Estimates, from a fitted model

ML-estimated in-plane lattice constant [nm]:
L21 MnCu2Sb: 0.6132
R-3c Ga1.99Al0.01O3: 0.4942
SmGe2Rh2 (I4/mmm, #139): 0.4122
Ba2NCl (R-3m, #166): 0.4140
CaSi2Ru2 (I4/mmm, #139): 0.4148
Zr7.3Co0.7B2 (P4/mbm, #127): 0.949
Nd3ScFeSe7 (P63, #173): 1.077
Ca3Ga2Si3Se12 (Ia-3d, #230): 1.006
I4/mmm Sc2Zn: 0.3718
I4/mmm ScSi2Ag5: 0.788
P63/mmc Mo2GaFe3: 0.4687
R-3m MoO2F2: 0.5291
P4/mbm Mg2CoRh5C2: 0.5113
BeAl2H8 (I41cd, #110): 0.726
NdCu0.5Co1.5Si2 (I4/mmm, #139): 0.4022
CuCoFeTl (F-43m, #216): 0.5646
P42/mnm Ir0.77Sn0.23O2: 0.4796
Fm-3m LiMgPd2: 0.5101
BaLa2Sc2O7 (P42/mnm, #136): 0.5358
LiCr0.13Mn1.87O4 (Fd-3m, #227): 0.862
Sr3Y3B5O15 (P63mc, #186): 0.806
PbSn0.79Ti0.21O3 (P4mm, #99): 0.4281
TiCo9Ge4 (I4/mcm, #140): 0.6123
HfAl0.8Cu1.2 (P63/mmc, #194): 0.5601
YN2 (P6/mmm, #191): 0.3802
Fm-3m Ta0.494Hf0.5Nb0.006C0.9216B0.0384: 0.4857